Machine-learning estimates, not calculations

With ML-predicted r2SCAN, we obtain for Ti(i) [0] in SiC (P63mc) (4H) an activation energy for migration of 2.7 eV.
With ML-estimated HSE06, we obtain for Li on the Hf sublattice in the first coordination shell of interstitial O in polar orthorhombic HfO2 (remark: shallow levels aren't counted) a transition level above valence band (-3/-5) of 2.92 eV.